compound & symmetry & system & theory & remark & result \\
\hline
strontium orthotitanate (Sr$_2$TiO$_4$) & I4/mmm & - & ML-r2SCAN & - & hole eff. mass 1.83 mₑ \\
amorphous Mg44Y29Si27 oxide & - & - & ML-r²SCAN with HSE06's shift & a learned potential made the glass; this method failed a lab check & estimated optical band gap E$_g$ from the Tauc plot 5.70 eV \\
ReTi$_7$MgN$_6$ & P$\bar{1}$ & - & ML-r2SCAN & - & plasma energy ħω_p 2.64 eV \\
Cs12Al2GaSb9Te6 & C2/c & - & ML-r²SCAN+rVV10 & - & compression modulus 14.0 GPa \\
Ti contact to 3C-SiC(001) & - & - & ML-r²SCAN with HSE06 band edges & this method failed a lab check & E$_c$ − E$_F$ at the interface 0.12 eV \\
Cd$_3$Te$_2$S & Imm2 & - & ML-r2SCAN & - & estimated band gap 1.02 eV \\
In$_6$CdZn$_2$Sc$_3$ & R$\bar{3}$m & (11$\bar{2}$3) slab & ML-r2SCAN & - & vacuum work function 4.05 eV \\
platinum (Pt) & - & Si in dilute solid solution & ML-r2SCAN & - & solution enthalpy referenced to the pure solute element -1.40 eV \\
I41/amd Sn(110) on I41/a BaWO4(101) & - & - & ML-r²SCAN+rVV10 & this method failed a lab check & work per unit area to separate the interface into two free surfaces 0.35 J/m2 \\
1L GeS contacted by In(101) & - & - & ML-r²SCAN+rVV10 with HSE06 band edges & this method failed a lab check & E$_c$ − E$_F$ at the interface 0.81 eV \\
BiSb$_3$O$_9$ & P2$_1$/m & tin dopant on a bismuth site (SnBi) & ML-HSE06 & further charges may be stable & trap level E$_t$ − E$_v$ (0/-) 2.27 eV \\
Ni$_2$CaO$_2$ & I4$_1$/amd & - & ML-r2SCAN & - & plasma energy ħω_p 2.06 eV \\
β-Al$_{0.75}$In$_{0.5}$Ga$_{0.75}$O$_3$/β-(In$_x$Ga$_{1-x}$)$_2$O$_3$ (x = 0.25) heterojunction, (010) orientation, at the in-plane lattice constant of β-Al$_{0.25}$Ga$_{1.75}$O$_3$ & - & - & an ML model of a dielectric-dependent hybrid + spin-orbit coupling & this method failed a lab check & ΔE$_c$ (second layer relative to the first layer) -0.46 eV \\
amorphous Al$_{0.8}$Sc$_{0.2}$O$_{1.15}$N$_{0.24}$ & - & - & ML-r2SCAN & a learned potential made the glass & ε(0) 11.0 \\
HfBa$_2$O$_4$ & I4/mmm & - & ML-HSE06 & - & electronic part of the relative permittivity (ε$_{el}$) 3.88 \\
crystalline Ti3ScN4 on amorphous HfO2 with 2 O/nm² between them & - & - & ML-r2SCAN & a learned potential made the glass & unrelaxed work of adhesion 3.42 J/m2 \\
Pd3Se4 & Fd-3m & (111) surface & ML-r2SCAN & - & vacuum work function 5.05 eV \\
Ni$_3$YLa$_3$GeB$_3$ & Cmm2 & - & ML-r2SCAN & - & compression modulus 84 GPa \\
Ni2Pd3Cu & C2/m & neutral Cu vacancy, Cu-rich & ML-r2SCAN & - & E$_f$ 1.19 eV \\
orthorhombic Si$_2$N$_2$O(010)/cubic Sc$_2$O$_3$(100) heterointerface & - & - & ML-r²SCAN+rVV10 with HSE06 band edges & - & ΔE$_v$ (film relative to the substrate) 0.92 eV \\
Al$_x$Ga$_{1-x}$As (x = 0.6875)/InAs heterojunction, (001) orientation, at the in-plane lattice constant of AlAs & - & - & ML-HSE06 + spin-orbit coupling & this method failed a lab check & ΔE$_c$ (second layer relative to the first layer) -0.93 eV \\
amorphous As$_{19}$Sb$_{27}$Te$_{14}$Se$_{12}$S$_{28}$ (at.%) & - & - & ML-r²SCAN+D3 & a learned potential made the glass & estimated bandgap without tail states 1.44 eV \\
CeAsO$_4$F & Pnma & - & ML-r2SCAN & - & electronic part of the relative permittivity (ε$_{el}$) 4.23 \\
Y2Nb & P-3m1 & - & ML-r2SCAN & - & G-modulus 24.1 GPa \\